# Values estimated by a neural network for known or invented materials (not first-principles results)

Calculations on Au4Pt4Pd6Bi3 (space group #12) with ML-r²SCAN yield a reflectance (633 nm) of 62.6 %. Calculations on Be2GaAgBi3BTe10 (space group P-1) (at 300 K) with ML-r2SCAN+rVV10 yield a tunnelling percent of conductivity of 19.3. With ML-r²SCAN, we obtain for GaCo6Ru (space group #123) an elastic constant (C12) of 149 GPa. Calculations on Al2Pd2Y (space group #139) with ML-r²SCAN yield an absorption of a small sphere in water (400 to 700 nm) of 35.6 μm²/μm³.